Estimates for ideal, clean interfaces

According to estimated r²SCAN+rVV10, I-42d zinc silicon arsenide (110) with a Pm-3m Ba₃SnO(110) overlayer (remark: this method failed a lab check: work of separation) has an interfacial work of separation of 1.18 J/m². According to estimated r²SCAN+rVV10, Fd-3m magnesium aluminate (110) with a P-4m2 HgCdTe₂(100) [zincblende (110)] overlayer has an interfacial work of separation of 0.51 J/m².